Estimates, from a fitted model

Columns: ML-estimated forbidden gap [eV]; ML-estimated compression modulus [GPa]; ML-estimated Debye temperature θ_D [K]; ML-estimated volume per atom [Å³ per atom]; ML-estimated melting point T_m [K]
Rb$_{0.5}$K$_{0.5}$NbO$_3$ 3.42 120 401 13.56 1491
Co0.99Fe0.01S1.33 0.49 110 435 14.98 1410
Cs2MnGe3S8 2.86 23 201 27.6 1029
Ag$_{0.8}$Rb$_{0.2}$Bi$_2$O$_3$Cl 2.62 42 189 18.85 997
TbSbO3 3.22 76 301 15.79 1521
Rb2SbP2S7 2.50 16 189 27.4 767
Si$_{0.34}$Ge$_{0.66}$ 1.01 80 428 21.7 1247
Rb$_{0.1}$Cs$_{1.9}$O 1.70 18 113 32.9 768